YCo2Ge2 (001) surface in I4/mmm / ML-r²SCAN / average surface stress (fxx + fyy)/2 (positive in tension): 0.66 N/m
Ni3AgH3 (10-11) surface in P-62m / ML-r²SCAN / average surface stress (fxx + fyy)/2 (positive in tension): 1.90 N/m
Sc2InVO6 (011) surface in P2_1/c / ML-r²SCAN / average surface stress (fxx + fyy)/2 (positive in tension): 1.18 N/m
LaNiCoSbCu (102) surface in P4/nmm / ML-r²SCAN / average surface stress (fxx + fyy)/2 (positive in tension): 0.92 N/m
AlPd in Pm-3m, (100) surface / ML-r²SCAN / average surface stress (fxx + fyy)/2 (positive in tension): 1.63 N/m
UAu2Si2 (101) surface in I4/mmm / ML-r²SCAN / average surface stress (fxx + fyy)/2 (positive in tension): 0.69 N/m
Ca3Mg4Zn4 (21-30) surface in P-31m / ML-r²SCAN / average surface stress (fxx + fyy)/2 (positive in tension): 0.45 N/m
SrSc2O2 in Pc, (010) surface / ML-r²SCAN / average surface stress (fxx + fyy)/2 (positive in tension): 0.21 N/m
Al4SiO8 in C2/m, (001) surface / ML-r²SCAN / average surface stress (fxx + fyy)/2 (positive in tension): 1.84 N/m
CuAgGe4 (100) surface in P4/mmm / ML-r²SCAN / average surface stress (fxx + fyy)/2 (positive in tension): 0.54 N/m
Ni2AgSi (010) surface in Cmcm / ML-r²SCAN / average surface stress (fxx + fyy)/2 (positive in tension): 1.61 N/m
GdPtIr (101) surface in Pnma / ML-r²SCAN / average surface stress (fxx + fyy)/2 (positive in tension): 2.17 N/m
YAgSnSe3 in Cmcm, (001) surface / ML-r2SCAN+rVV10 / average surface stress (fxx + fyy)/2 (positive in tension): 0.03 N/m
HgI2 in P-3m1, (10-12) surface / ML-r2SCAN+U+rVV10 / average surface stress (fxx + fyy)/2 (positive in tension): 0.19 N/m
HfPtAl (0001) surface in P-6m2 / ML-r²SCAN / average surface stress (fxx + fyy)/2 (positive in tension): 0.19 N/m
Co4Ga3Ag (105) surface in P4/mmm / ML-r²SCAN / average surface stress (fxx + fyy)/2 (positive in tension): 2.12 N/m
MgMnPt2O6 (110) surface in C2/c / ML-r2SCAN+U / average surface stress (fxx + fyy)/2 (positive in tension): 1.26 N/m
zirconium (10-10) surface in P6_3/mmc / ML-r²SCAN / average surface stress (fxx + fyy)/2 (positive in tension): 1.65 N/m
PdPt (010) surface in Cmcm / ML-r²SCAN / average surface stress (fxx + fyy)/2 (positive in tension): 2.50 N/m
CeSn2Bi3Te6S2 (11-20) surface in R-3m / ML-r2SCAN+rVV10 / average surface stress (fxx + fyy)/2 (positive in tension): 0.24 N/m
TiZn2Se3S (001) surface in I-42m / ML-r2SCAN+rVV10 / average surface stress (fxx + fyy)/2 (positive in tension): -0.18 N/m
CrAu2Si2 (001) surface in C2/m / ML-r²SCAN / average surface stress (fxx + fyy)/2 (positive in tension): 0.94 N/m
MgO2 in Pa-3, (100) surface / ML-r²SCAN / average surface stress (fxx + fyy)/2 (positive in tension): 1.84 N/m
AuCdS2 in R-3m, (10-14) surface / ML-r²SCAN / average surface stress (fxx + fyy)/2 (positive in tension): 0.47 N/m